# Neural-network predictions for possibly hypothetical materials

At the ML-r²SCAN+rVV10 level, SnNCl [No. 29] shows an electron effective mass m* of 0.35 m_0.
According to ML-r²SCAN, lead tin fluoride (PbSnF4) [No. 123] has an electron effective mass m* of 0.58 m_0.
According to ML-r²SCAN+rVV10, Bi3AgZn3Ce3K3Te14 [No. 13] has an electron effective mass m* of 1.08 m_0.
According to ML-r²SCAN+rVV10, O2GeF5 [No. 5] has an electron effective mass m* of 20.0 m_0.
At the ML-r²SCAN+U level, Mg2HfVO6 [P1] shows an electron effective mass m* of 5.8 m_0.
According to ML-r²SCAN+rVV10, CuC6N4H6 [No. 14] has an electron effective mass m* of 12.1 m_0.
According to ML-r²SCAN+rVV10, CdCaBaTe3 [No. 63] has an electron effective mass m* of 0.43 m_0.
At the ML-HSE06 with spin-orbit coupling where it matters level, Na9Li2HfOs3N11 [Fdd2] (carriers: electrons) shows an electron effective mass m* of 4.0 m_0.